Machine-learning estimates, not calculations

According to estimated HSE06, the Se_As-Si_As complex in zinc-blende GaAs has an association energy for Se_As(+1) + Si_As(-1) → Se_As–Si_As(0) of 0.28 eV.
At the ML-HSE06 level, the nearest-neighbour configuration of Re on the Mo sublattice and Mn occupying one Mo site in 2H-MoS2 (P63/mmc) shows a neutral complex dissociation energy of 0.6 eV.
At the ML-estimated HSE06 level, interstitial N and a single C interstitial side by side in α-quartz SiO2 shows a binding energy (positive if they attract) (C_i(-2) + N_i(-1) → C_i–N_i(-3)) of -0.5 eV.
At the ML-predicted HSE06 level, nitrogen replacing a sulfur atom beside a magnesium atom occupying a tungsten site in bulk 2H-WS2 shows an energy lowering upon pairing, Mg_W(-1) + N_S(-1) → Mg_W–N_S(-2) of 0.04 eV.
According to ML-predicted HSE06, the nearest-neighbour pair of the C_O substitutional defect and C at a site normally held by O in cubic Y2O3 (Ia-3) has a fixed-charge binding energy (q = +6) of 1.66 eV.
According to surrogate HSE06, a complex of substitutional C on the N sublattice and a Cu interstitial in orthorhombic Si2N2O has a binding energy (positive if they attract) (C_N(-1) + Cu_i(+1) → C_N–Cu_i(0)) of 1.64 eV.
At the ML-estimated HSE06 level, a Te_O substitution beside Se substituting for O in wurtzite ZnO (P63mc) shows a binding energy for Se_O(0) + Te_O(0) → Se_O–Te_O(0) of 0.07 eV.
At the ML-predicted HSE06 level, substitutional Ge on the C sublattice paired with Hf in place of one C atom in C (Fd-3m) shows a binding energy, neutral complex from neutral partners of -2.15 eV.
According to ML-estimated HSE06, the C_B-P_B pair in c-BN has a pair binding energy at total charge -1 of 1.48 eV.
At the ML-predicted HSE06 level, Al on Ge's site next to B on Si's site in zinc-blende SiGe (an ordered alloy) shows a binding energy for all-neutral constituents of -0.1 eV.
At the estimated HSE06 level, Ca on Zr's site next to Na on Zr's site in monoclinic ZrO2 shows a binding energy (attraction positive) for Ca_Zr(0) + Na_Zr(-1) → Ca_Zr–Na_Zr(-1) of 1.04 eV.
At the estimated HSE06 level, the 1NN complex of the F-on-P substitution with one As atom in place of a host In atom in zinc-blende InP shows a binding energy for all-neutral constituents of 1.53 eV.